Surrogate-model predictions

- Co(100) (Fm-3m)/FeNi₃(111) (Pm-3m) junction: ML-r2SCAN+rVV10 interfacial work of separation 4.61 J/m^2
- FeF₂(101) (P4₂/mnm)/HfSiO₄(110) (I4₁/amd) junction: ML-r2SCAN+rVV10 interfacial work of separation 1.71 J/m^2